A fitted model's guesses for real and hypothetical materials (not calculations).

| formula | symmetry | case | theory | remark | result |
|---|---|---|---|---|---|
| Sr7Ca7LaInAs16Au16 | P3m1 | - | ML-r²SCAN | - | predicted E_gap 0.00 eV |
| amorphous HfO2–Lu3Ru interface | - | - | ML-r²SCAN | a learned potential made the glass; this method failed a lab check | effective work function 3.29 eV |
| Zr6NbN8 | Cm | (001) surface | ML-r²SCAN | - | DFT-r2SCAN adsorption energy of atomic fluorine -2.34 eV |
| orthorhombic Ga8SiO14 | No. 26 | - | ML-r²SCAN+rVV10 | - | average lattice thermal conductivity κ_L at room temperature without isotope scattering (Boltzmann transport equation, r2SCAN) 6.2 W/(m·K) |
| orthorhombic GaAgTeSe(110) surface | No. 24 | from the bulk band edges | ML-r²SCAN+rVV10 | - | ionisation energy 5.42 eV |
| trigonal SnZn2AgSr | No. 157 | - | ML-r²SCAN | - | rigidity modulus 22.6 GPa |
| Al(111) on LaScO3(001) (orthorhombic perovskite structure) | - | - | ML-r²SCAN+rVV10 with HSE06 band edges | - | electron Schottky barrier 1.71 eV |
| melt-quenched amorphous Si0.26As0.14S0.6 | - | - | ML-r²SCAN+D3 | a learned potential made the glass | predicted electronic band gap ignoring tail states 2.66 eV |
| monoclinic NbLa3O(001) surface | No. 15 | - | ML-r²SCAN | - | electron work function 2.69 eV |
| melt-quenched amorphous In0.6Sn0.29Zn0.11O1.59 | - | - | ML-r²SCAN+rVV10 | a learned potential made the glass | density 6.71 g cm⁻³ |
| orthorhombic Cd2ZnTe2Se(100) surface | No. 36 | from the bulk band edges | ML-r²SCAN+rVV10 | - | ionisation energy 5.60 eV |
| rhombohedral HgCs4N2 | No. 166 | - | ML-r²SCAN+rVV10 | - | m_h* 2.05 m0 |
| monoclinic TiCo2Se3 | No. 11 | diffusion of interstitial Se, path: the easiest | ML-r²SCAN+rVV10 on a learned potential's paths | - | E_m 0.52 eV |
| melt-quenched amorphous Te0.59Ti0.41O2 | - | - | ML-r²SCAN+rVV10 | a learned potential made the glass | modulus of elasticity 60 GPa |
| tetragonal GeSi15S32 | No. 82 | vacancy on the Ge sublattice (V_Ge) | ML-HSE06 | further charges may be stable | acceptor ionization energy (-/0) 2.34 eV |
| rhombohedral BiSm2Te | No. 166 | - | ML-r²SCAN | - | room-temperature resistivity 27.1 μΩ-cm |